According to ML-r²SCAN, MgNp₂Zn₃As₃Pt₁₄ (space group #65) has a plasma frequency of 2.73 eV.